compound & space group & functional & heat of formation [eV atom⁻¹] \\
\hline
As$_{3}$AuSc & #166 & ML-r²SCAN+rVV10 & -0.47 \\
Y5BiO3 & P1 & ML-r²SCAN+rVV10 & -2.42 \\
Ca$_{3}$Ir$_{2}$Si$_{3}$ & #63 & ML-r²SCAN & -0.79 \\
BaLi$_{2}$O$_{4}$Sn & #121 & ML-r²SCAN+rVV10 & -2.30 \\
C$_{7}$HfIn$_{8}$ & #160 & ML-r²SCAN & 0.21 \\
RbCu3Ni4(P2O6Cl)(P2O7)3 & P1 & ML-r²SCAN+U & -2.06 \\
Ge$_{2}$LaZn$_{2}$ & #139 & ML-r²SCAN & -0.47 \\
HfNpFe4Ru4S10 & Cmmm & ML-r²SCAN & -0.81 \\
B$_{2}$HfPTi$_{4}$ & #187 & ML-r²SCAN & -0.75 \\
Bi$_{16}$Ge$_{7}$La$_{32}$Mg & #82 & ML-r²SCAN & -1.02 \\
K3La3Po2Se4 & C2/m & ML-r²SCAN & -1.87 \\
As$_{2}$Ca$_{2}$Mn$_{2}$N & #139 & ML-r²SCAN & -1.03 \\
Al$_{3}$AsSe$_{3}$ & #8 & ML-r²SCAN+rVV10 & -0.86 \\
Fe$_{6}$GeRu & #187 & ML-r²SCAN & 0.05 \\
Gd8V4TeW3O34 & P63/mmc & ML-r²SCAN+U & -2.90 \\
CaCo$_{2}$NiO$_{6}$ & #12 & ML-r²SCAN & -1.61 \\
B$_{2}$H$_{4}$Li$_{2}$O$_{8}$ & #2 & ML-r²SCAN+rVV10 & -1.68 \\
O$_{2}$Sn$_{3}$Sr$_{7}$ & #139 & ML-r²SCAN & -1.48 \\
RbInSb & P-3m1 & ML-r²SCAN+rVV10 & -0.42 \\
As$_{2}$FeMn & #6 & ML-r²SCAN & -0.23 \\
Mo$_{5}$Sc$_{3}$Sn$_{5}$Te$_{2}$ & #74 & ML-r²SCAN & -0.34 \\
Co$_{3}$Cu$_{2}$Ni$_{25}$Sr$_{3}$ & #139 & ML-r²SCAN & 0.03 \\
AuInPdZn & #216 & ML-r²SCAN & -0.36 \\
NS$_{4}$Zr$_{5}$ & #87 & ML-r²SCAN & -1.71 \\